Surrogate-model predictions

According to estimated r²SCAN+rVV10, P212121 BaGeO3(001) on Cmc21 Al4CO4(010) has a work of interfacial separation of 0.97 J/m2. At the estimated r²SCAN+rVV10 level, the Ta3N5(110)–Sr(111) interface (remark: this method failed its lab check) shows a work of separation (WoS) of 1.49 J/m2. At the estimated r²SCAN+rVV10 level, Fd-3m YIr2(110) on Fm-3m Pt(110) shows a work of interfacial separation of 4.44 J/m2. At the estimated r²SCAN+rVV10 level, the CaCO3(10−14)–Ag(001) interface (remark: this method failed a lab check: a work of adhesion's change between two substrates) shows a work of separation (WoS) of 0.53 J/m2. According to estimated r²SCAN+rVV10, C2/m Al2O3(100) on Pnma SrHfO3(101) has a work of interfacial separation of 2 J/m2. At the estimated r²SCAN+rVV10 level, Fm-3m Ni(111) on P-3m1 CaMg2As2(10-11) (remark: this method failed a lab check: work of separation) shows a work of interfacial separation of 1.53 J/m2. At the estimated r²SCAN+rVV10 level, Pn-3m SiC2N4(100) on I213 Hg3S2Cl2(100) shows a work of interfacial separation of 0.38 J/m2. At the estimated r²SCAN+rVV10 level, P-62m Pd2Si(10-10) on P6/mmm YGa2(0001) shows a work of interfacial separation of 3.33 J/m2.